AlMg3Ba6P7 (Pbca)
functional: ML-r²SCAN+rVV10
E_f: -1.2 eV atom⁻¹

CdW/a-HfO2 gate stack
functional: ML-r2SCAN
remark: a learned potential made the glass
work of separation with slabs frozen at the interface geometry: 0.8 J m⁻²

CrPt3/BP(001)
functional: ML-r2SCAN
γ_int: 0.9 J m⁻²

B2O3-Li2O-SiO2 glass (molar ratio 64.9:15.3:19.8)
functional: ML-r2SCAN
remark: a learned potential made the glass
static relative permittivity εr: 4.4

C13H9BrN2 (P-1)
functional: ML-r²SCAN+rVV10
shear modulus G: 5 GPa

CaS (calcium monosulfide) (Fm-3m), (210) facet
functional: ML-r²SCAN+rVV10
γ_surf: 0.9 J m⁻²

Ta53Si36Te11 glass
functional: ML-r²SCAN+rVV10
remark: a learned potential made the glass
Young's modulus: 149 GPa

AlAuBa(112) surface (Pbcm)
functional: ML-RPBE
RPBE adsorption energy of O: -2.0 eV

Sc5YN6(001) surface (C2/m), from the bulk band edges
functional: ML-r2SCAN
VBM depth below vacuum: 3.0 eV

Zr3Pb2S8 (C2/m), substitutional zinc impurity at the zirconium site, growth conditions most conducive to defect formation
functional: ML-r²SCAN+rVV10 with HSE06 band edges
remark: further charges may be stable
midgap formation energy: 1.0 eV

In2Zn4Te3S6 (I4/mcm)
functional: ML-r2SCAN
hole effective mass: 0.9 mₑ

largely disordered LuTi/a-HfO2 gate stack, with 4.5 interfacial O atoms per nm²
functional: ML-r2SCAN
remark: a learned potential made the glass
work of separation with slabs frozen at the interface geometry: 4.2 J m⁻²

In2Si2O7 (C2/m), Ti on Si's site
functional: ML-r²SCAN with HSE06 band edges
remark: further charges may be stable
trap level Et − Ev (-/0): 4.8 eV

Au(111) on Nb2O5(100) (B-type pentoxide structure)
functional: ML-r²SCAN+rVV10 with HSE06 band edges
Schottky barrier Φn: 0.5 eV

Ta(110) on AlN(10−10) (wurtzite structure)
functional: ML-r²SCAN+rVV10 with HSE06 band edges
Schottky barrier Φn: 2.6 eV

BaAg3Ge (I4mm)
functional: ML-r2SCAN
plasma frequency: 3.7 eV

amorphous Hf44Al25Zn19Si12 oxide
functional: ML-r²SCAN+rVV10
remark: a learned potential made the glass
formation energy E_f: -3.2 eV atom⁻¹

Cu(100) on CaTa4O11(10-12)
functional: ML-r²SCAN+rVV10 with HSE06 band edges
remark: this method failed a lab check
Schottky barrier Φn: 1.4 eV

Ti2ZnCaO6 (R3)
functional: ML-r2SCAN
electron effective mass m*: 5 mₑ

thallium in platinum at 450 K
functional: ML-r2SCAN
ΔG_seg (bulk → GB): -0.5 eV

ScSe/CdTe(001)
functional: ML-r²SCAN with HSE06 band edges
remark: this method failed a lab check
Schottky barrier Φn: 0.3 eV

Al2O3-Ta2O5-TiO2 glass (molar ratio 45.6:29.8:24.6)
functional: ML-r²SCAN+rVV10
remark: a learned potential made the glass
Young's modulus: 123 GPa

Dy4SiO8(11-2) surface (C2/m)
functional: ML-r2SCAN
γ_surf: 1.1 J m⁻²

Rb4As2O7(110) surface (C2/c)
functional: ML-r²SCAN+rVV10
γ_surf: 0.4 J m⁻²